Task: estimate the ML-HSE06+SOC result for Al0.9375Ga0.0625As0.25P0.75/GaAs0.5P0.5 on GaAs0.0625P0.9375(001) (remark: this method failed a lab check).
Answer: electron barrier from the first layer into the second 0.57 eV

Task: estimate the ML-HSE06+SOC result for the In0.0625Ga0.9375As0.125Sb0.875/AlSb0.9375As0.0625 interface, strained to AlP0.1875Sb0.8125 (001) (remark: this method failed a lab check).
Answer: electron barrier from the first layer into the second 0.46 eV

Q: What does ML-HSE06+SOC give for Cd0.1875Mg0.8125S/ZnSe on GaAs0.75Sb0.25(001) (remark: this method failed a lab check)?
A: The electron barrier from the first layer into the second is -0.29 eV.

Q: What does ML-HSE06+SOC give for In0.8125Al0.125Ga0.0625As/In0.8125Al0.1875As0.125P0.875 on InAs(001) (remark: this method failed a lab check)?
A: The electron barrier from the first layer into the second is 0.48 eV.

Q: What does ML-HSE06+SOC give for the GaAs/In0.125Al0.375Ga0.5As interface, strained to InP (110) (remark: this method failed a lab check)?
A: The electron barrier from the first layer into the second is 0.33 eV.

Task: estimate the ML-HSE06+SOC result for the In0.5625Al0.25Ga0.1875As/Cd0.6875Mg0.3125S0.75Te0.25 interface, strained to InP (001) (remark: this method failed a lab check).
Answer: electron barrier from the first layer into the second 0.11 eV

Task: estimate the ML-HSE06+SOC result for In0.0625Al0.9375As/Al0.5625Ga0.4375As on AlAs0.875Sb0.125(001) (remark: this method failed a lab check).
Answer: electron barrier from the first layer into the second 0.16 eV

Q: What does ML-HSE06+SOC give for the Ga0.3125In0.6875As/Ga0.1875Al0.8125Sb interface, strained to InP (001) (remark: this method failed a lab check)?
A: The electron barrier from the first layer into the second is 0.97 eV.

Q: What does ML-HSE06+SOC give for Si0.03125Ge0.96875/Si0.25Sn0.75 on Si(001) (remark: this method failed a lab check)?
A: The electron barrier from the first layer into the second is -0.30 eV.

Q: What does ML-HSE06+SOC give for the Ga0.875In0.125P/In0.875Al0.125As0.875P0.125 interface, strained to InP (001) (remark: this method failed a lab check)?
A: The electron barrier from the first layer into the second is -0.35 eV.

Task: estimate the ML-HSE06+SOC result for the Ga0.0625In0.9375As/AlSb0.3125As0.6875 interface, strained to InP (001) (remark: this method failed a lab check).
Answer: electron barrier from the first layer into the second 0.95 eV

Q: What does ML-HSE06+SOC give for Al0.6875Ga0.3125As/In0.25Ga0.75As on AlAs0.1875P0.8125(001) (remark: this method failed a lab check)?
A: The electron barrier from the first layer into the second is -0.17 eV.

Q: What does ML-HSE06+SOC give for GaSb/Al0.5Ga0.5As0.5Sb0.5 on AlP0.0625Sb0.9375(001) (remark: this method failed a lab check)?
A: The electron barrier from the first layer into the second is 0.04 eV.

Task: estimate the ML-HSE06+SOC result for the Ga0.125Al0.875N/Zn0.75Mg0.25O interface, strained to GaN (10−10) (remark: this method failed a lab check).
Answer: electron barrier from the first layer into the second -1.01 eV

Q: What does ML-HSE06+SOC give for the Zn0.625Cd0.375S0.125Se0.875/Ga0.6875In0.3125P interface, strained to MgS (001) (remark: this method failed a lab check)?
A: The electron barrier from the first layer into the second is 0.52 eV.

Task: estimate the ML-HSE06+SOC result for the Zn0.25Cd0.5Mg0.25S/In0.25Al0.75As0.25P0.75 interface, strained to GaAs (001) (remark: this method failed a lab check).
Answer: electron barrier from the first layer into the second 0.31 eV

Task: estimate the ML-HSE06+SOC result for the InP/Al0.125Ga0.875As0.5P0.5 interface, strained to GaAs0.75Sb0.25 (001) (remark: this method failed a lab check).
Answer: electron barrier from the first layer into the second 0.32 eV

Q: What does ML-HSE06+SOC give for GaP0.125Sb0.875/In0.4375Al0.5625As on MgS0.5Te0.5(110) (remark: this method failed a lab check)?
A: The electron barrier from the first layer into the second is -0.30 eV.

Q: What does ML-HSE06+SOC give for the Al0.625Ga0.375As0.5Sb0.5/Al0.375Ga0.625As0.75Sb0.25 interface, strained to GaAs (001) (remark: this method failed a lab check)?
A: The electron barrier from the first layer into the second is 0.12 eV.

Task: estimate the ML-HSE06+SOC result for the In0.3125Al0.3125Ga0.375As0.3125Sb0.6875/Zn0.25Mg0.75Se0.0625Te0.9375 interface, strained to InAs (110) (remark: this method failed a lab check).
Answer: electron barrier from the first layer into the second 0.79 eV

Task: estimate the ML-HSE06+SOC result for the Al0.5625In0.4375As/Mg0.6875Cd0.3125Se interface, strained to GaSb (001) (remark: this method failed a lab check).
Answer: electron barrier from the first layer into the second 0.18 eV

Q: What does ML-HSE06+SOC give for GaAs0.3125P0.6875/MgS0.75Te0.25 on GaAs(110) (remark: this method failed a lab check)?
A: The electron barrier from the first layer into the second is 0.30 eV.

Q: What does ML-HSE06+SOC give for the AlSb/Ga0.625Al0.375Sb interface, strained to InP (110) (remark: this method failed a lab check)?
A: The electron barrier from the first layer into the second is 0.09 eV.

Task: estimate the ML-HSE06+SOC result for the Al0.5625Ga0.4375As0.3125P0.6875/Ga0.75In0.25As interface, strained to GaAs (001) (remark: this method failed a lab check).
Answer: electron barrier from the first layer into the second -0.25 eV

Task: estimate the ML-HSE06+SOC result for the Zn0.625Mg0.375S0.6875Te0.3125/GaAs interface, strained to In0.875Al0.125As (001) (remark: this method failed a lab check).
Answer: electron barrier from the first layer into the second -0.65 eV

Task: estimate the ML-HSE06+SOC result for the In0.8125Al0.0625Ga0.125Sb/Al0.4375In0.5625Sb interface, strained to Al0.375Ga0.625Sb (001) (remark: this method failed a lab check).
Answer: electron barrier from the first layer into the second 0.46 eV

Q: What does ML-HSE06+SOC give for the In0.625Ga0.375As0.125P0.875/In0.1875Al0.8125As0.5Sb0.5 interface, strained to In0.8125Ga0.1875P (001) (remark: this method failed a lab check)?
A: The electron barrier from the first layer into the second is 0.43 eV.

Task: estimate the ML-HSE06+SOC result for the Zn0.1875Cd0.125Mg0.6875S/Zn0.5625Cd0.4375S0.5625Te0.4375 interface, strained to Zn0.3125Mg0.6875Te (001) (remark: this method failed a lab check).
Answer: electron barrier from the first layer into the second -0.35 eV

Q: What does ML-HSE06+SOC give for In0.5Al0.5P/In0.4375Ga0.5625As0.75Sb0.25 on In0.875Al0.125As(001) (remark: this method failed a lab check)?
A: The electron barrier from the first layer into the second is -0.54 eV.

Task: estimate the ML-HSE06+SOC result for the Ga0.5Al0.5Sb/Ga0.8125In0.1875Sb interface, strained to GaSb (110) (remark: this method failed a lab check).
Answer: electron barrier from the first layer into the second -0.42 eV

Task: estimate the ML-HSE06+SOC result for the MgSe/Si interface, strained to GaSb (001) (remark: this method failed a lab check).
Answer: electron barrier from the first layer into the second -1.12 eV

Q: What does ML-HSE06+SOC give for the GaSb0.6875P0.3125/ZnTe interface, strained to ZnTe (001) (remark: this method failed a lab check)?
A: The electron barrier from the first layer into the second is 0.82 eV.